## Ta3NaO8 (space group P21/c, no. 14)
ML-r2SCAN results
highest phonon frequency: 955 cm-1